Surrogate-model predictions

Calculations on a defect pair of interstitial Cr and interstitial Be (Crᵢ–Beᵢ) in baddeleyite-type HfO₂ with ML-estimated HSE06 hybrid DFT yield a binding energy (Fermi energy at the conduction band edge, positive if bound) of 0.34 eV.